Machine-learning estimates, not calculations

| Crystal | Method | Work of separation per unit area [J m⁻²] |
|---|---|---|
| Fm-3m Ir(111) grown on P6_3/mmc Lu(0001) | surrogate r2SCAN+rVV10 | 5.24 |